A fitted model's guesses for possibly hypothetical materials (not first-principles results)

With ML-DFT (r2SCAN), we obtain for Sc2Co4PdPt in I4/mmm an intraband plasma frequency of 3.68 eV.
Calculations on PdOsO4 in Cmmm with ML-DFT (r2SCAN) yield an intraband plasma frequency of 2.03 eV.
With ML-r2SCAN+rVV10, we obtain for trigonal Th9V5Se5S6 in P-3m1 an intraband plasma frequency of 2.01 eV.
With ML-DFT (r2SCAN), we obtain for orthorhombic Zr2O3Ag in Pnma an intraband plasma frequency of 3.01 eV.
With ML-DFT (r2SCAN), we obtain for Ti4VCN4 in P21 an intraband plasma frequency of 3.39 eV.
With ML-DFT (r2SCAN), we obtain for rhombohedral La2Ag17 in R-3m an intraband plasma frequency of 3.95 eV.
Calculations on La3Sn4Rh4 in C2/m with ML-DFT (r2SCAN) yield an intraband plasma frequency of 2.82 eV.
Calculations on tetragonal CaMg2Ag8Sn3Pt2 in P-4 with ML-DFT (r2SCAN) yield an intraband plasma frequency of 4.69 eV.
With ML-DFT (r2SCAN), we obtain for hexagonal Zr4InGaC2 in P-6m2 an intraband plasma frequency of 3.79 eV.
With ML-DFT (r2SCAN), we obtain for monoclinic Ca4TbAl4FeRh3 in P2_1/m an intraband plasma frequency of 2.17 eV.
With ML-DFT (r2SCAN), we obtain for BaCoIn6 in P4/mmm an intraband plasma frequency of 3.80 eV.
With ML-DFT (r2SCAN), we obtain for orthorhombic La4PtGa3 in Pmm2 an intraband plasma frequency of 2.42 eV.
Calculations on trigonal Y2Zn3Ga3Pd6 in P-3 with ML-DFT (r2SCAN) yield an intraband plasma frequency of 4.32 eV.
Calculations on orthorhombic Ba5La5Ga3Pt2 in Fmm2 with ML-DFT (r2SCAN) yield an intraband plasma frequency of 1.58 eV.
Calculations on orthorhombic GeNi4Sn8 in Amm2 with ML-DFT (r2SCAN) yield an intraband plasma frequency of 4.42 eV.
With ML-DFT (r2SCAN), we obtain for orthorhombic Ca2Rh3Al5 in Ibam an intraband plasma frequency of 2.89 eV.
Calculations on orthorhombic La6GaSn2 in Amm2 with ML-DFT (r2SCAN) yield an intraband plasma frequency of 1.57 eV.
With ML-DFT (r2SCAN), we obtain for ScTi5N3 in Pmn21 an intraband plasma frequency of 2.86 eV.
With ML-DFT (r2SCAN), we obtain for tetragonal ScNb13CuRh in P4/mmm an intraband plasma frequency of 4.63 eV.
With ML-DFT (r2SCAN), we obtain for orthorhombic Ni3Sn4 in Immm an intraband plasma frequency of 5.43 eV.
With ML-DFT (r2SCAN), we obtain for cubic CrMnFeAl in F-43m an intraband plasma frequency of 2.51 eV.
Calculations on YPd4Cu in I4/mmm with ML-DFT (r2SCAN) yield an intraband plasma frequency of 4.23 eV.
With ML-DFT (r2SCAN), we obtain for V4InC3 in P63/mmc a r2SCAN plasma frequency of 2.54 eV.
With ML-r2SCAN, from the Fermi surface, we obtain for orthorhombic Mn6CrFeN6 in Imma an average plasma frequency ω_p of 2.29 eV.